Nd6O7Se2 [Pm, no. 6] by ML-r2SCAN → 11 component of the elastic stiffness tensor in Voigt notation 168 GPa
pyrochlore Y2Mo2O7 by ML-r²SCAN+U → 11 component of the elastic stiffness tensor in Voigt notation 325 GPa
Li3V2FeRh3S10 [Cm, no. 8] by ML-r2SCAN → 11 component of the elastic stiffness tensor in Voigt notation 124 GPa
CaScPt2Si2 [P-3m1, no. 164] by ML-r2SCAN → 11 component of the elastic stiffness tensor in Voigt notation 248 GPa
Sr4RhSb [C2/c, no. 15] by ML-r2SCAN → 11 component of the elastic stiffness tensor in Voigt notation 42 GPa
NbP [I41md, no. 109] by ML-r2SCAN → 11 component of the elastic stiffness tensor in Voigt notation 319 GPa
La6Ir3Pd [P21/m] by ML-r2SCAN → 11 component of the elastic stiffness tensor in Voigt notation 73 GPa
ScRh2Ir6 [P-31m, no. 162] by ML-r2SCAN → 11 component of the elastic stiffness tensor in Voigt notation 546 GPa